formula & functional & remark & formation energy per atom (ΔEf) [eV atom⁻¹] \\
\hline
a-Sr0.62Al0.27Ti0.11O1.245 & ML-r2SCAN & a learned potential made the glass & -3.13 \\